Q: What does ML-r²SCAN+U+rVV10 give for cubic Bi3Fe2Y3O12 (Ia-3)?
A: The largest atomic moment is 4.0 μB.